Neural-network predictions for known or invented materials (not calculations):

[ML-r2SCAN] Na4P2S7 in C2/c, (11-1) surface, from the bulk band edges: E_vac − E_VBM = 5.45 eV
[ML-r2SCAN] NaBrO3 in R-3c, (10-11) surface, from the bulk band edges: E_vac − E_VBM = 6.76 eV
[ML-HSE06] TiBa2Te2S2(10-1) in P2_1/m, from the bulk band edges: E_vac − E_VBM = 4.52 eV
[ML-r2SCAN] ZIS(110) in Fd-3m, from the bulk band edges: E_vac − E_VBM = 6.94 eV
[ML-HSE06] Sr2YNbO6 in I4/m, (110) surface, from the bulk band edges: E_vac − E_VBM = 5.72 eV
[ML-r²SCAN+rVV10] PtSn2F10 in C2/c, (20-1) surface, from the bulk band edges: E_vac − E_VBM = 8.08 eV
[ML-r2SCAN] Sr5TiZn3PtO12 in P21/m, (10-2) surface, from the bulk band edges: E_vac − E_VBM = 4.14 eV
[ML-r2SCAN] SnMg2P4(101) in P-42_1m, from the bulk band edges: E_vac − E_VBM = 4.95 eV
[ML-r²SCAN+rVV10] VCsS2(221) in C2/c, from the bulk band edges: E_vac − E_VBM = 3.66 eV
[ML-HSE06] La2MgFeO6 in C2/m, (100) surface, from the bulk band edges: E_vac − E_VBM = 6.08 eV
[ML-r2SCAN] MoO3 in Amm2, (011) surface, from the bulk band edges: E_vac − E_VBM = 8.55 eV
[ML-HSE06] RbYHf2O6 in C2/m, (001) surface, from the bulk band edges: E_vac − E_VBM = 4.86 eV
[ML-HSE06] SiGeO4 in Cmmm, (100) surface, from the bulk band edges: E_vac − E_VBM = 9.73 eV
[ML-HSE06] potassium hypophosphite(111) in C2/c, from the bulk band edges: E_vac − E_VBM = 6.84 eV
[ML-HSE06] BaAg8S5 in P21/m, (001) surface, from the bulk band edges: E_vac − E_VBM = 4.70 eV
[ML-HSE06] K3CeU2Te6 in C2/m, (20-1) surface, from the bulk band edges: E_vac − E_VBM = 3.22 eV